Estimates, from a fitted model

For each compound: ML-estimated dielectric constant ε_∞; ML-estimated thermal conductivity κ [W/(m K)]; ML-estimated Debye temperature θ_D [K]
Cs2NiSe2 4.1 0.82 130
NdGd₀.₉Yb₀.₁TeO₆ 3.8 2.99 380
K₃GeSe₃ 4.2 0.92 190
Gd₂ZnSO₆ 3.8 1.75 370
GeCuSe2 (I-42d) 11 3.54 250
NaCl₂ 2.6 1.26 210
CeAl₃HN₄ 4.9 5.4 610
SmAlTe₃ 8 0.71 190
CdBi₂Se₄ 15 0.78 170
EuBe₂P₂ 10 8.9 440
K₆In₃Sb₃As₂ 7.7 1.00 180
ZnI 5.0 2.59 140
KOs4P12 14 8.2 480
BeAs₂ 10 22.0 420
TbMgO₃ 3.9 4.92 500
Mn(BeAs)2 10 9.8 380
CsSm₃F₁₀ 2.3 1.70 300
Si₃(NdO₃)₄ 3.5 1.88 460
PbS₂ 11 1.46 210
Sr₂MgP₂ 6.7 2.09 320
As₂BaMgSr 7.5 1.26 250
Ga2GeS 10 4.01 320
Sr₂Gd₂Ge₄S₄O₉ 4.1 1.58 320
Ba₂Mg₂Ga₁₂S₂₂ 5.0 1.05 290